Estimated by a model fitted to DFT

compound & symmetry & system & functional & migration barrier [eV] \\
\hline
bixbyite indium(III) oxide & - & migration of the strontium interstitial, q=+2 & ML-HSE06 & 1.72 \\
monoclinic hafnia & - & migration of the vanadium interstitial, q=+2 & surrogate HSE06 & 2.85 \\
C & Fd-3m & B migration by the interstitial mechanism, diamond-cubic, charge +3 & estimated HSE06 & 1.22 \\
rhombohedral yttrium oxyfluoride & - & migration of the argon interstitial, q=0 & surrogate r2SCAN & 1.27 \\
bulk 2H-tungsten diselenide & - & migration of the beryllium interstitial, q=+2 & ML-estimated r2SCAN & 0.92 \\
β-gallium(III) oxide & - & migration of the nitrogen interstitial, q=+5 & surrogate HSE06 & 1.72 \\
bulk 2H-tungsten disulfide & - & migration of the hafnium interstitial, q=+2 & surrogate r2SCAN & 1.71 \\
ZnSe & F-43m & Ge migration by the interstitial mechanism, zinc-blende, charge -2 & ML-predicted r2SCAN & 0.94 \\
ZnTe & F-43m & Fe migration by the interstitial mechanism, zinc-blende, charge +3 & ML-predicted r2SCAN & 0.75 \\
3C-silicon carbide & - & migration of the nitrogen interstitial, q=-1 & ML-HSE06 & 2.44 \\
α-quartz germania & - & vacancy-assisted diffusion of substitutional selenium on oxygen sites, q=0 & ML-r2SCAN & 3.39 \\
zinc blende boron arsenide & - & migration of the nickel interstitial, q=+1 & ML-r2SCAN & 1.1 \\
Y3Al5O12 & Ia-3d & Sn migration by the interstitial mechanism, garnet, charge 0 & ML-estimated r2SCAN & 0.73 \\
fluorite-type cobalt disilicide & - & vacancy-assisted diffusion of substitutional tin on silicon sites & ML-r2SCAN & 2.17 \\
bixbyite scandia & - & vacancy-assisted diffusion of substitutional iron on scandium sites, q=-2 & ML-HSE06 & 2.36 \\
wurtzite beryllium oxide & - & vacancy-assisted diffusion of substitutional phosphorus on oxygen sites, q=+1 & estimated r2SCAN & 3 \\
zinc blende indium phosphide & - & vacancy-assisted diffusion of substitutional aluminum on indium sites, q=-3 & surrogate r2SCAN & 2.26 \\
GaSb & F-43m & Ni migration by the interstitial mechanism, zinc-blende, charge +1 & surrogate r2SCAN & 0.24 \\
rock salt magnesium oxide & - & migration of the platinum interstitial, q=0 & surrogate r2SCAN & 0.75 \\
LaAlO3 & R-3c & S migration by the interstitial mechanism, rhombohedral, charge -2 & ML-r2SCAN & 1.46 \\
zinc blende ZnS & - & migration of the palladium interstitial, q=0 & estimated r2SCAN & 0.54 \\
zircon-type ZrSiO$_{4}$ & - & migration of the arsenic interstitial, q=+1 & ML-r2SCAN & 0.66 \\
Si3N4 & P63/m & Br migration by the interstitial mechanism, β-phase, charge +3 & ML-estimated HSE06 & 0.63 \\